Estimated by a model fitted to DFT

ML-predicted r2SCAN+rVV10 predicts that a film of orthorhombic BaAg₂(011) on orthorhombic LaOS(110) (remark: this method failed a lab check: work of separation) has a work of separation of 1.84 J/m².
ML-predicted r2SCAN+rVV10 gives a film of orthorhombic YSi(111) on tetragonal Ta₂B(101) a work of separation of 3.36 J/m².
ML-predicted r2SCAN+rVV10 predicts that Pb(111) on Ru-ended RuSi(111) (caesium chloride structure) (remark: this method has passed no lab check, and failed one on pairs that react) has a work of separation of 2.02 J/m².
ML-predicted r2SCAN+rVV10 predicts that Pm-3m YAg(111) on Pm-3m VTc(111) has a work of separation of 3.39 J/m².
ML-predicted r2SCAN+rVV10 gives a film of cubic Ar(111) on cubic MgSe₂(110) a work of separation of 0.14 J/m².
ML-predicted r2SCAN+rVV10 gives the NiAl(110)–NaF(001) (rock salt structure) interface (remark: this method failed a lab check: a work of adhesion's change between two substrates) a work of separation of 0.45 J/m².
ML-predicted r2SCAN+rVV10 predicts that a film of tetragonal V₃B₂(100) on cubic SnF₃(110) (remark: this method failed a lab check: work of separation) has a work of separation of 2.67 J/m².
ML-predicted r2SCAN+rVV10 gives the La(111)–NaTaO₃(010) (orthorhombic perovskite structure) interface (remark: this method failed a lab check: a work of adhesion's change between two substrates) a work of separation of 1.15 J/m².
ML-predicted r2SCAN+rVV10 predicts that a film of β-MoTe₂(001) on trigonal Ta₂C(101̄0) has a work of separation of 1.91 J/m².
ML-predicted r2SCAN+rVV10 predicts that a film of cubic LuRh₂(100) on NaCl-type HoN(100) (remark: this method failed a lab check: work of separation) has a work of separation of 2.22 J/m².
ML-predicted r2SCAN+rVV10 predicts that a film of cubic GeTe(100) on cubic ScNiBi(100) has a work of separation of 1.74 J/m².
ML-predicted r2SCAN+rVV10 gives the Fe(110)–TaN-terminated Ta₂N(101̄1) (ε-Fe2N structure) interface (remark: this method has passed no lab check, and failed one on pairs that react) a work of separation of 3.34 J/m².
ML-predicted r2SCAN+rVV10 predicts that Pm-3m YPt3(111) on Pnnm RuP2(001) (remark: this method failed a lab check: work of separation) has a work of separation of 3.34 J/m².
ML-predicted r2SCAN+rVV10 predicts that a film of TaN(101̄1) (P6̄2m) on fcc Pt(110) has a work of separation of 4.02 J/m².
ML-predicted r2SCAN+rVV10 gives a film of trigonal Sb₂Te(0001) on cubic Ir(111) a work of separation of 2.09 J/m².
ML-predicted r2SCAN+rVV10 predicts that a film of monoclinic NbSb₂(201̄) on trigonal CaCd₂Sb₂(101̄1) (remark: this method failed a lab check: work of separation) has a work of separation of 0.71 J/m².
ML-predicted r2SCAN+rVV10 predicts that a film of hexagonal LaZn₅(112̄1) on hexagonal YCu₅(101̄0) has a work of separation of 2.43 J/m².
ML-predicted r2SCAN+rVV10 predicts that a film of trigonal Tm₂O₂S(0001) on palmierite-type Ba₃P₂O₈(0001) has a work of separation of 0.48 J/m².
ML-predicted r2SCAN+rVV10 gives a film of rhombohedral HgIn(112̄0) on cubic ZrN(100) a work of separation of 1.32 J/m².
ML-predicted r2SCAN+rVV10 predicts that the Sr(111)–YB-terminated YB₂(112̄1) (aluminium diboride structure) interface (remark: this method has passed no lab check, and failed one on pairs that react) has a work of separation of 1.64 J/m².
ML-predicted r2SCAN+rVV10 predicts that a film of trigonal Ta₂C(011̄1) on orthorhombic RuB₂(001) has a work of separation of 4.59 J/m².
ML-predicted r2SCAN+rVV10 predicts that a film of cubic TmMg(110) on L12 VRh₃(111) has a work of separation of 3.86 J/m².
ML-predicted r2SCAN+rVV10 predicts that Fm-3m LaMg3(100) on I4/mmm NbGa3(112) has a work of separation of 2.35 J/m².
ML-predicted r2SCAN+rVV10 gives a film of monoclinic CoGe(110) on α-Ta(110) a work of separation of 4.73 J/m².